Surrogate-model predictions

| Formula | Case | Method | Binding energy with the Fermi level at the conduction band's bottom [eV] |
|---|---|---|---|
| baddeleyite-type HfO2 | V_O vacancy next to a Na atom at an interstitial site | ML-estimated HSE06 | 1.27 |